Estimates for ideal, clean interfaces

Formula; Theory; Remark; Work of separation W_sep [J m⁻²]
PaN (111)/MgMoN2 (0001) junction; ML-r2SCAN+rVV10; this method failed a lab check: work of separation; 2.13
Pa (110)/MnPt (101) junction; ML-r2SCAN+rVV10; -; 3.84
TiN (100)/Y5Ge3 (10-10) junction; ML-r2SCAN+rVV10; -; 1.67
Hf3Te2 (001)/Pd3B (001) junction; ML-r2SCAN+rVV10; -; 1.04
Fe (110)/CuGaS2 (101) junction; ML-r2SCAN+rVV10; this method failed a lab check: work of separation; 2.09
Cu15Si4 (110)/Mo (110) junction; ML-r2SCAN+rVV10; -; 4.09
MgAg (100)/V3Ge (110) junction; ML-r2SCAN+rVV10; -; 2.81
YB6 (111)/Sr3V2O8 (0001) junction; ML-r2SCAN+rVV10; this method failed a lab check: work of separation; 1.01
P63/mmc Mg(0001) on Fm-3m Li3Sb(111); ML-r2SCAN+rVV10; this method failed a lab check: work of separation; 0.61
Hf5Te4 (100)/PbO (100) junction; ML-r2SCAN+rVV10; this method failed a lab check: work of separation; 0.24
Nb2GaC (0001)/ZrB2 (10-11) junction; ML-r2SCAN+rVV10; -; 4.4
Na3OCl (110)/ZnRh2O4 (110) junction; ML-r2SCAN+rVV10; -; 2
BaI2 (001)/PtF4 (010) junction; ML-r2SCAN+rVV10; -; 1.05
Pd (100)/ZnO (10-10) junction; ML-r2SCAN+rVV10; this method failed a lab check: work of separation; 1.91
fcc Co (111)/SrWO4 (001) junction; ML-r2SCAN+rVV10; this method failed a lab check: work of separation; 0.88
Mo5Si3 (110)/CaNb2O4 (011) junction; ML-r2SCAN+rVV10; this method failed a lab check: work of separation; 2.63
Cu15Si4 (100)/Li (100) junction; ML-r2SCAN+rVV10; -; 2.12
NbSb2 (001)/β-W (100) junction; ML-r2SCAN+rVV10; -; 4.25
CoSn (20-21)/NiSi2 (110) junction; ML-r2SCAN+rVV10; -; 2.31
Ir3Si (110)/YGa2 (0001) junction; ML-r2SCAN+rVV10; -; 4.64
Pnma IrSi(010) on Fm-3m PtSn2(110); ML-r2SCAN+rVV10; -; 2.28
MgCu2 (111)/VTc (111) junction; ML-r2SCAN+rVV10; -; 3.55
Cu3Al (021)/TiB2 (10-11) junction; ML-r2SCAN+rVV10; -; 3.27
LaCd (110)/orthorhombic CsPbBr3 (010) junction; ML-r2SCAN+rVV10; this method failed a lab check: work of separation; 1.29